{"formula": "SrZr0.75Ti0.25O3/SrSn0.5Ti0.5O3 heterojunction (substrate: BaHf0.25Ti0.75O3(001))", "xc": "an ML model of a dielectric-dependent hybrid with spin–orbit coupling", "remark": "this method failed a lab check", "valence band offset Ev(SrZr0.75Ti0.25O3) − Ev(SrSn0.5Ti0.5O3) [eV]": -0.03}
{"formula": "PbTiO3/K0.5Ag0.5TaO3 on NdScO3(001)", "xc": "an ML model of a dielectric-dependent hybrid with spin–orbit coupling", "remark": "this method failed a lab check", "valence band offset Ev(PbTiO3) − Ev(K0.5Ag0.5TaO3) [eV]": 0.90}
{"formula": "β-Al0.5In0.5GaO3/β-Al1.5Ga0.5O3 on β-Lu2O3(010)", "xc": "an ML model of a dielectric-dependent hybrid with spin–orbit coupling", "remark": "this method failed a lab check", "valence band offset Ev(β-Al0.5In0.5GaO3) − Ev(β-Al1.5Ga0.5O3) [eV]": 0.36}
{"formula": "CaSnO3/K0.5Ag0.5NbO3 heterojunction (substrate: KNbO3(001))", "xc": "an ML model of a dielectric-dependent hybrid with spin–orbit coupling", "remark": "this method failed a lab check", "valence band offset Ev(CaSnO3) − Ev(K0.5Ag0.5NbO3) [eV]": -1.12}